Estimated by a model fitted to DFT

monoclinic HfO2, substitutional Al on the Hf site with Te substituting for O as its nearest neighbour / surrogate HSE06 / neutral binding energy 3.03 eV
4H-SiC (P63mc), P on Si's site next to interstitial Cu / surrogate HSE06 / reaction energy gain for P_Si(+1) + Cu_i(+1) → P_Si–Cu_i(+2) -0.42 eV
wurtzite GaN, nearest-neighbour pair of Ti occupying one Ga site and the Zn_Ga substitutional defect / ML-estimated HSE06 / binding energy (positive if they attract) (between neutral defects) 3.14 eV
monoclinic ZrO2, K-on-Zr substitution next to substitutional La on the Zr site / ML-estimated HSE06 / energy lowering upon pairing, K_Zr(-3) + La_Zr(-1) → K_Zr–La_Zr(-4) -0.25 eV
alpha-Al2O3 (R-3c), nearest-neighbor pair of a K atom at an interstitial site and a Cl_O substitution / ML-estimated HSE06 / complex binding energy for total charge 0 1.29 eV
GaSb-I, Mo replacing a Ga atom paired with a Zr atom occupying a Ga site / ML-estimated HSE06 / complex binding energy, Mo_Ga(-1) + Zr_Ga(+1) → Mo_Ga–Zr_Ga(0) 0.35 eV
alpha-quartz SiO2, Zr substituting for Si beside I in place of one O atom / estimated HSE06 / reaction energy gain for I_O(+2) + Zr_Si(0) → I_O–Zr_Si(+2) 1.39 eV
diamond-cubic Ge, Na atom at an interstitial site beside Te at a Ge site / surrogate HSE06 / equilibrium binding energy at mid-gap -0.54 eV
diamond cubic Si, complex of the Co interstitial and the Pt_Si substitutional defect at nearest-neighbour separation / ML-HSE06 / fixed-charge binding energy for Pt_Si(-1) + Co_i(+1) → Pt_Si–Co_i(0) 0.99 eV
HfZrO4 (Pc), germanium on the hafnium site next to manganese in place of one hafnium atom, an ordered alloy / ML-estimated HSE06 / energy released by the reaction Ge_Hf(-2) + Mn_Hf(-3) → Ge_Hf–Mn_Hf(-5) -0.57 eV
rutile GeO2, extra, interstitial lithium atom beside nitrogen in place of one oxygen atom / ML-predicted HSE06 / binding energy for N_O(+5) + Li_i(+1) → N_O–Li_i(+6) -1.09 eV
zinc-blende InP (F-43m), Hf on In's site next to Sb on In's site / ML-predicted HSE06 / binding energy of the complex formed via Hf_In(+1) + Sb_In(+1) + e⁻ → Hf_In–Sb_In(+1) -0.08 eV
InGaZnO4 (P2/m), B on the In sublattice paired with substitutional Ca on the Zn site at nearest-neighbour distance, an ordered alloy / ML-predicted HSE06 / complex binding energy, B_In(0) + Ca_Zn(0) → B_In–Ca_Zn(0) 0.4 eV
rutile TiO2 (P42/mnm), complex of substitutional beryllium on the titanium sublattice and a Mn_i interstitial / surrogate HSE06 / binding energy (positive if they attract) (Be_Ti(-2) + Mn_i(+3) → Be_Ti–Mn_i(+1)) 1.24 eV
β-Si3N4, extra Li atom between lattice sites in the first coordination shell of a single Al atom replacing Si / ML-estimated HSE06 / energy gain upon Al_Si(-1) + Li_i(-1) → Al_Si–Li_i(-2) -0.27 eV